Compound; Method; Remark; Young's modulus [GPa]
amorphous In43Te39Se18; ML-r2SCAN+rVV10; a learned potential made the glass; 30.1